- hexagonal Sr$_3$ZnSb$_2$O$_9$ (space group P-6m2), at 300 K: ML-r²SCAN κ$_{lat}$ without phonon-isotope scattering 1.39 W/m-K
- Li2V9AgO23 (space group Pmmm): ML-r2SCAN+rVV10 κ$_L$ (avg., isotopically pure, 300 K, r2SCAN-BTE) 2.17 W/m-K
- CoW5Te3O18 (space group C2/m), temperature: 300: ML-r²SCAN κ$_L$ (avg., isotopically pure, 300 K, r2SCAN-BTE) 3.7 W/m-K
- Y3CrGa2O9 (space group Pca21), at 300 K: ML-r2SCAN+U κ$_{lat}$ without phonon-isotope scattering 5.7 W/m-K
- orthorhombic Li$_3$AlBr$_6$ (space group Pna2$_1$), at 300 K: ML-r²SCAN κ$_{lat}$ without phonon-isotope scattering 0.51 W/m-K
- LiInSe2 (space group I-42d), at 300 K: ML-r²SCAN κ$_{lat}$ without phonon-isotope scattering 6.8 W/m-K
- tetragonal CuHgBeGaTe$_4$ (space group I-4): ML-r2SCAN+rVV10 κ$_L$ (avg., isotopically pure, 300 K, r2SCAN-BTE) 3.4 W/m-K
- monoclinic Na$_4$NiWO$_6$ (space group C2), temperature: 300: ML-r²SCAN κ$_L$ (avg., isotopically pure, 300 K, r2SCAN-BTE) 3.9 W/m-K
- AsBrSr2 (space group R-3m): ML-r2SCAN+rVV10 κ$_L$ (avg., isotopically pure, 300 K, r2SCAN-BTE) 1.94 W/m-K
- RbK2LaI6 (space group No. 146), 300 K: ML-r2SCAN+rVV10 κ$_{lat}$ without phonon-isotope scattering 0.312 W/m-K
- Mg2SnTiP4 (space group I-4), at 300 K: ML-r²SCAN κ$_{lat}$ without phonon-isotope scattering 15.3 W/m-K
- trigonal BaMg$_5$Sb$_4$ (space group P-3m1), at 300 K: ML-r2SCAN+rVV10 κ$_{lat}$ without phonon-isotope scattering 1.31 W/m-K